{"compound": "I3O9Tl", "space_group": "R-3", "method": "ML-r²SCAN", "electronic contribution to the dielectric constant from r2SCAN": 4.3}
{"compound": "Co3S2TaTe2", "space_group": "Cmm2", "method": "ML-HSEsol", "high-frequency dielectric constant ε∞": 9}
{"compound": "La3Mo2O12Se3", "space_group": "Ia-3d", "method": "ML-PBEsol+U", "high-frequency dielectric constant ε∞": 4.8}
{"compound": "Ba2CdCu3F3Se3", "space_group": "P2/c", "method": "ML-HSE06", "high-frequency dielectric constant ε∞": 5.3}
{"compound": "LaYNb2O8", "space_group": "P-1", "method": "ML-HSE06", "high-frequency dielectric constant ε∞": 4.1}
{"compound": "O9Si3SrTi", "space_group": "P2_1", "method": "ML-r²SCAN", "electronic contribution to the dielectric constant from r2SCAN": 3.1}
{"compound": "filled skutterudite P12Ru4Th", "method": "ML-HSE06", "high-frequency dielectric constant ε∞": 17}
{"compound": "As4Ca3Si2", "space_group": "C2/c", "method": "ML-r²SCAN", "electronic contribution to the dielectric constant from r2SCAN": 9}
{"compound": "Sr2IrTaO6", "space_group": "P63/mmc", "method": "ML-HSE06", "high-frequency dielectric constant ε∞": 4.9}
{"compound": "CeO16Zr7", "space_group": "R3m", "method": "ML-r²SCAN", "electronic contribution to the dielectric constant from r2SCAN": 5.3}
{"compound": "HfKNa4P3", "space_group": "P-31m", "method": "ML-HSEsol", "high-frequency dielectric constant ε∞": 5.5}
{"compound": "Ni3(VO4)2·8H2O", "space_group": "C2/m", "method": "ML-r²SCAN+U+rVV10 and HSE06", "high-frequency dielectric constant ε∞": 3.0}
{"compound": "ILi", "space_group": "F-43m", "method": "ML-HSE06", "high-frequency dielectric constant ε∞": 3.0}
{"compound": "NaYTi2Ge2O10", "space_group": "C2", "method": "ML-HSE06", "high-frequency dielectric constant ε∞": 3.8}
{"compound": "Ga2Ni3O8Ti", "space_group": "R-3m", "method": "ML-r²SCAN", "electronic contribution to the dielectric constant from r2SCAN": 5.0}
{"compound": "MgS5Sr2Ti", "space_group": "Cmc2_1", "method": "ML-HSE06", "high-frequency dielectric constant ε∞": 6.0}